Output of a DFT surrogate for real and hypothetical materials

Formula & Symmetry & Case & Method & Remark & Result \\
\hline
Hf3Rh5 on 3C-SiC(001) & - & - & ML-r2SCAN with HSE06 band edges & this method failed a lab check & electron barrier 0.71 eV \\
amorphous silicon calcium tellurium oxide (Si0.47Ca0.41Te0.12O1.59) & - & - & ML-r2SCAN+rVV10 & a learned potential made the glass & Young's modulus 65 GPa \\
amorphous aluminum magnesium silicon oxide (Al0.52Mg0.34Si0.14O1.4) & - & - & an ML model of a learned potential & - & density 2.79 g/cm³ \\
amorphous Si34.8B4.3O30.4N30.4 & - & - & ML-r2SCAN with HSE06's shift & a learned potential made the glass; this method failed a lab check & estimated Tauc gap 5.05 eV \\
RhPt11B24 & R-3m, No. 166 & - & ML-r2SCAN meta-GGA & - & bulk modulus 249 GPa \\
Be5Al7VO18 & Pna21 & at 300 K & ML-r2SCAN meta-GGA & - & isotopically pure lattice thermal conductivity 13.1 W/(m K) \\
WTc3CrZn3O13 & P-1, No. 2 & - & ML-r2SCAN meta-GGA & - & estimated band gap 0.76 eV \\
ordered Ga0.5Al0.5N & I-42d, No. 122 & Mn(Ga) defect & ML-HSE06 hybrid DFT & further charges may be stable & transition level above valence band (0/-1) 1.97 eV \\
CaTm6Nb6O18 & R-3 & - & ML-HSE06 hybrid DFT & 4f levels left out & estimated band gap 1.87 eV \\
amorphous Al34.6Ta6.6O40N18.8 & - & - & ML-r2SCAN+rVV10 & a learned potential made the glass & formation energy -2.55 eV/atom \\
MnRbSiAs3O11 & P212121, No. 19 & - & ML-r2SCAN meta-GGA & - & formation energy -1.85 eV per atom \\
Ba6Rb2Cs4O9 & I213, No. 199 & - & ML-r2SCAN meta-GGA & - & electronic permittivity by r2SCAN 3.54 \\